* a-Al2O3–MgZn interface: ML-r²SCAN (remark: a learned potential made the glass; this method failed a lab check) effective work function 3.41 eV
* a-HfO2–CuSc interface: ML-r²SCAN (remark: a learned potential made the glass; this method failed a lab check) effective work function 3.38 eV
* a-SiO2–largely disordered Y3Rh interface: ML-r²SCAN (remark: a learned potential made the glass; this method failed a lab check) effective work function 3.12 eV
* Cr3Ta on amorphous Al2O3: ML-r²SCAN (remark: a learned potential made the glass; this method failed a lab check) effective work function 3.98 eV
* crystalline Zr3Nb on amorphous Al2O3: ML-r²SCAN (remark: a learned potential made the glass; this method failed a lab check) effective work function 3.67 eV
* a-HfSiO4–CoTi interface, interfacial oxygen 4.5 nm⁻²: ML-r²SCAN (remark: a learned potential made the glass; this method failed a lab check) effective work function 4.19 eV
* Lu3Ti on amorphous HfSiO4: ML-r²SCAN (remark: a learned potential made the glass; this method failed a lab check) effective work function 3.70 eV
* a-HfO2–largely disordered PtZr interface: ML-r²SCAN (remark: a learned potential made the glass; this method failed a lab check) effective work function 3.67 eV
* a-Al2O3–W3Ta interface, interfacial oxygen 4.5 nm⁻²: ML-r²SCAN (remark: a learned potential made the glass; this method failed a lab check) effective work function 4.39 eV
* a-HfO2–crystalline Cr3W interface, interfacial oxygen 7 nm⁻²: ML-r²SCAN (remark: a learned potential made the glass; this method failed a lab check) effective work function 4.43 eV
* a-Al2O3–Os3Al interface: ML-r²SCAN (remark: a learned potential made the glass; this method failed a lab check) effective work function 4.23 eV
* a-SiO2–Au3Zr interface: ML-r²SCAN (remark: a learned potential made the glass; this method failed a lab check) effective work function 4.29 eV